Machine-learning estimates, not calculations

* α-Al2O3, Fe on Al's site next to interstitial N: ML-predicted HSE06 complex binding energy, Fe_Al(+1) + N_i(+2) → Fe_Al–N_i(+3) -0.43 eV